Estimates, from a fitted model

# ML-estimated band gap [electronvolts]; ML-estimated Debye temperature [K]; ML-estimated thermal conductivity k [W/(cm K)]
Cu1.4Zn0.6C3Si4H5OI, 2.9 298 0.0226
CeP2BiO8, 3.3 396 0.0216
Na0.67Li0.33SrSb, 1.2 238 0.0141
BiInSr2S5, 2.1 241 0.0081
CsK3Se2O6, 4.9 227 0.0097
Sr2ZnO2Cl1.95Br0.05, 3.7 322 0.0198
Li2SeCl4, 2.8 216 0.0086
Sr4MnS5, 2.9 296 0.0230